## HoPd2Sn(1 0 1) (Pnma)
ML-RPBE results
ΔE_CH3* (RPBE): 0.58 eV